Machine-learning estimates, not calculations

compound & symmetry & system & method & remark & result \\
\hline
monoclinic HfO2 & P21/c & single Hf interstitial in the first coordination shell of an interstitial Cu atom & surrogate HSE06 & - & fixed-charge binding energy for Cu_i(-1) + Hf_i(0) → Cu_i–Hf_i(-1) 1.21 eV \\
cubic Y2O3 & Ia-3 & F on O's site next to interstitial vanadium (V, which isn't a vacancy) & surrogate DFT-HSE06 & shallow levels aren't counted & acceptor ionization energy (0/-) 4.96 eV \\
4H-SiC & - & nearest-neighbour pair of Si on the C sublattice and Fe at an interstitial site & ML-estimated HSE06 & - & fixed-charge binding energy (q = 0) 0.35 eV \\
baddeleyite (ZrO2) & - & Ti at a site normally held by Zr and a single Ba atom replacing Zr on neighbouring sites & ML-HSE06 & - & binding energy at E_F = mid-gap 0.68 eV \\
LiTaO3 & R3c & Pd interstitial, q = +2, rhombohedral & ML-estimated r2SCAN & - & diffusion barrier 1.68 eV \\
zinc-blende ZnTe & - & P atom at an interstitial site, q = -1 & ML-estimated r2SCAN & - & migration barrier 0.67 eV \\
zinc-blende GaSb & - & As on the Sb site next to a Mn atom at an interstitial site & surrogate HSE06 & - & pair binding energy (As_Sb(0) + Mn_i(0) → As_Sb–Mn_i(0)) 0.18 eV \\
hexagonal La2O3 & - & Te_O-Ti_La complex & ML-estimated HSE06 & - & binding energy (positive if they attract) (Te_O(0) + Ti_La(-1) → Te_O–Ti_La(-1)) 1.14 eV \\
β-Si3N4 & - & La_Si-Zr_Si complex & ML-HSE06 & - & binding energy (positive if they attract) (Fermi level at mid-gap) 0.2 eV \\
rutile SnO2 & - & Be substituting for Sn next to a missing Sn atom & estimated HSE06 & shallow levels aren't counted & ε(+1/0) − E_V 0.55 eV \\
rutile GeO2 & - & nearest-neighbor pair of N replacing an O atom and Mg in place of one Ge atom & ML-predicted HSE06 & - & energy gain upon Mg_Ge(0) + N_O(+2) → Mg_Ge–N_O(+2) 3.28 eV \\
α-quartz SiO2 & P3221 & V_Si-Be_i complex & estimated HSE06 & - & pair binding energy for a Fermi level at the conduction band's bottom 1.92 eV \\
SiGe, ordered as zinc blende (the real alloy is random) & - & Bi_Si-P_Si complex & ML-predicted HSE06 & - & binding energy at E_F = mid-gap -0.22 eV \\
diamond-cubic Ge & - & Cu occupying one Ge site immediately neighbouring the Bi-on-Ge substitution & ML-HSE06 & shallow levels aren't counted & 0/-2 level relative to the VBM 0.31 eV \\
tetragonal SnO & - & Ti substituting for Sn adjacent to the V_Sn defect & ML-predicted HSE06 & - & association energy for Ti_Sn(0) + v_Sn(-2) + h⁺ → Ti_Sn–v_Sn(-1) 0.21 eV \\
zinc-blende GaAs & - & one O atom in place of a host As atom paired with Mo substituting for Ga at nearest-neighbour distance & estimated HSE06 & - & binding energy (positive if they attract) (Mo_Ga(0) + O_As(-1) → Mo_Ga–O_As(-1)) 0.92 eV \\